Values estimated by a neural network for real and hypothetical materials:

Calculations on the cubic PrN(100)/tetragonal BaO₂(001) heterojunction, fit 3 with ML-r2SCAN+rVV10 with HSE06 band edges (remark: 4f levels left out) yield a VBO (PrN relative to BaO₂) of 2.2 eV.
With ML-r2SCAN+rVV10 with HSE06 band edges, we obtain for the cubic CaTe(100)/tetragonal BiOI(001) heterojunction a VBO (CaTe relative to BiOI) of 2.3 eV.
With ML-r2SCAN+rVV10 with HSE06 band edges, we obtain for the tetragonal AlInAs₂(001) [zincblende (100)]/monoclinic HfSe₃(001) heterojunction a VBO (AlInAs₂ relative to HfSe₃) of 0.5 eV.
Calculations on the trigonal Se(101̄0)/cubic ScNiSb(110) heterojunction with ML-r2SCAN+rVV10 with HSE06 band edges yield a VBO (Se relative to ScNiSb) of -0.5 eV.
With ML-r2SCAN+rVV10 with HSE06 band edges, we obtain for I-4 Cu2ZnGeTe4(001) on F-43m GaAs(100), fit 4 a VBO (Cu₂ZnGeTe₄ relative to GaAs) of 0.0 eV.
With ML-r2SCAN+rVV10 with HSE06 band edges, we obtain for the tetragonal BiOCl(001)/orthorhombic V₂MoO₈(100) heterojunction a VBO (BiOCl relative to V₂MoO₈) of -0.6 eV.
With ML-r2SCAN+rVV10 with HSE06 band edges, we obtain for I-42d CuGaTe2(110) on Fm-3m CaS(100) a VBO (CuGaTe₂ relative to CaS) of 1.6 eV.
With ML-r2SCAN+rVV10 with HSE06 band edges, we obtain for the orthorhombic ScAlO₃(001)/zinc-blende AlSb(110) heterojunction a VBO (ScAlO₃ relative to AlSb) of -3.7 eV.